Values estimated by a neural network.

Sc3RuC4 on CdTe(001) | ML-r2SCAN | interfacial energy σ -0.3 J/m²
NaPTe (R3m) | ML-HSE06 | predicted band gap 0.9 eV
ZnInGaO4 (indium gallium zinc oxide) (R3m), Si atom occupying an In lattice site (Si_In), in the growth limit that most favours this defect | ML-r2SCAN with HSE06 band edges (remark: further charges may be stable) | defect formation energy E^f for a mid-gap Fermi level -0.2 eV
ZnTiO3 (zinc metatitanate) (R-3), Cl atom occupying an O lattice site (Cl_O) | an ML model of the study of a defect (r2SCAN+rVV10, against HSE06's band edges) (remark: further charges may be stable) | defect formation energy E_f (EF at midgap, most favorable chemical potentials) 1.1 eV
amorphous SiO2/HfO2 with an oxide layer of 75% Ba and 25% Ta | ML-r2SCAN (remark: a learned potential made the glass; this method failed a lab check; the HfO2 is largely crystalline) | threshold voltage shift -1.12 V
LiPu5MnP3O11 (Cmmm) | ML-r2SCAN | bulk modulus B0 126 GPa
amorphous H40Ni30N19Co11 at 2.002 g/cm³ | ML-r2SCAN (remark: a learned potential made the glass) | ε(0) 12
CaB2O4 (calcium metaborate) (R-3c), (10-110) surface, from the bulk band edges | ML-r2SCAN | E_vac − E_VBM 7.1 eV
P213 FeSi(110) on Fm-3m PbS(100), fit 2 | ML-r2SCAN+rVV10 with HSE06 band edges | band offset VBM(film) − VBM(substrate) -0.3 eV
Ga (010)/ML MoTe2 contact | ML-r2SCAN+rVV10 with HSE06 band edges (remark: this method failed a lab check) | Schottky barrier height for electrons 0.6 eV
MgGa2SeO6 (C2/c), at 300 K | ML-r2SCAN | isotope-pure lattice thermal conductivity (LTC) 8 W/m-K
amorphous Te6Ge94 | ML-r2SCAN with HSE06's shift (remark: a learned potential made the glass; this method failed a lab check) | predicted E_Tauc 0.4 eV
Ag3CaO3Se6Sn2Sr3 (P2_1/m) | ML-r2SCAN+rVV10 | formation enthalpy -1.6 eV/atom
BaGaNaS3 (100) (P2_1/c) | ML-r2SCAN+rVV10 | surface energy per unit area 0.5 J/m²
AgSe2Y (P2_12_12_1), Ag vacancy (V_Ag) | ML-HSE06 (remark: further charges may be stable) | acceptor level (0/−) above Ev 0.0 eV
Al (Fm-3m), dilute Ti solute | ML-r2SCAN | solution enthalpy referenced to the pure solute element -1.2 eV